Machine-learning estimates for possibly hypothetical materials (not simulated directly):

orthorhombic Ba2Nd2Fe4O11 (space group Cmmm), (0 1 0) facet, from the bulk band edges; ML-HSE06 (remark: 4f levels left out); ionization energy 5.71 eV
monoclinic SrSnSe2 (space group Cm), (0 1 0) facet, from the bulk band edges; ML-r²SCAN+rVV10; ionization energy 3.87 eV
monoclinic LaNbZn5GaN7 (space group C2/c), (1 0 -1) facet, from the bulk band edges; ML-HSE06; ionization energy 4.77 eV
triclinic RbTiSe3 (space group P-1), (1 0 0) facet, from the bulk band edges; ML-HSE06; ionization energy 4.81 eV
monoclinic SbON (space group P21/c), (0 0 1) facet, from the bulk band edges; ML-HSE06; ionization energy 6.21 eV
triclinic CuThF6 (space group P-1), (1 -1 1) facet, from the bulk band edges; ML-HSE06; ionization energy 9.11 eV
rhombohedral Mg2Sc3VS8 (space group R-3m), (01-18) facet, from the bulk band edges; ML-HSE06; ionization energy 6.39 eV
BaSc2Se4 (space group Pmmn), (201) surface, from the bulk band edges; ML-r2SCAN; ionization energy 5.13 eV
tetragonal BaCa4Cu2N4 (space group P4/ncc), (1 0 0) facet, from the bulk band edges; ML-HSE06; ionization energy 2.40 eV
Sr2AlPSe5 (space group Cmc21), (010) surface, from the bulk band edges; ML-HSE06; ionization energy 6.03 eV
triclinic C18H20N4PO6 (space group P-1), (-1 1 1) facet, from the bulk band edges; ML-HSE06; ionization energy 6.17 eV
hexagonal Bi3CuSnTe7 (space group P63), (10-10) facet, from the bulk band edges; ML-HSE06; ionization energy 5.04 eV
tetragonal CaCdNb4O12 (space group P4/mmm), (0 0 1) facet, from the bulk band edges; ML-r2SCAN; ionization energy 6.63 eV
CaNi(CO3)2 (space group R-3), (10-14) surface, from the bulk band edges; ML-HSE06; ionization energy 7.46 eV
Ba3LiP2HO12 (space group P-1), (010) surface, from the bulk band edges; ML-r2SCAN; ionization energy 5.96 eV
tetragonal KYC8O8 (space group P4/mcc), (1 1 0) facet, from the bulk band edges; ML-HSE06; ionization energy 6.07 eV
monoclinic scandium disilicate (Sc2Si2O7) (space group P21/m), (0 1 2) facet, from the bulk band edges; ML-HSE06; ionization energy 8.91 eV
orthorhombic Cs2MgSiO4 (space group Cmc21), (1 0 0) facet, from the bulk band edges; ML-r²SCAN+U; ionization energy 4.20 eV
orthorhombic Ag2SbOF5 (space group Imm2), (1 1 0) facet, from the bulk band edges; ML-HSE06; ionization energy 8.16 eV
Sb3AsS6 (space group Cmc21), (130) surface, from the bulk band edges; ML-r²SCAN+rVV10; ionization energy 5.79 eV
orthorhombic Sr2WO5 (space group P212121), (1 1 0) facet, from the bulk band edges; ML-HSE06; ionization energy 6.39 eV
monoclinic TaB2O4 (space group C2/c), (1 1 0) facet, from the bulk band edges; ML-HSE06; ionization energy 5.17 eV
Sr3AsP (space group Pnma), (102) surface, from the bulk band edges; ML-HSE06; ionization energy 3.10 eV
monoclinic LaNb2O6 (space group C2/m), (3 0 1) facet, from the bulk band edges; ML-r²SCAN+U; ionization energy 3.74 eV
triclinic C2H4AgN8O2 (space group P-1), (0 1 0) facet, from the bulk band edges; ML-r²SCAN+rVV10; ionization energy 6.23 eV
trigonal AlNbMoO7 (space group P-3m1), (0001) facet, from the bulk band edges; ML-HSE06; ionization energy 9.76 eV
monoclinic NaCdAlSe3 (space group Cm), (0 0 1) facet, from the bulk band edges; ML-r2SCAN; ionization energy 4.81 eV
monoclinic Mg5C2N6 (space group C2/m), (3 1 1) facet, from the bulk band edges; ML-r2SCAN; ionization energy 4.57 eV
Rb2InI3F2 (space group P4/mmm), (101) surface, from the bulk band edges; ML-HSE06; ionization energy 6.28 eV
triclinic C8H8OS2 (space group P-1), (0 1 1) facet, from the bulk band edges; ML-r²SCAN+rVV10; ionization energy 4.96 eV
triclinic InAsO4·H2O (space group P-1), (2 0 1) facet, from the bulk band edges; ML-HSE06; ionization energy 8.81 eV
trigonal ZnGaAlO4 (space group P3m1), (11-20) facet, from the bulk band edges; ML-HSE06; ionization energy 7.31 eV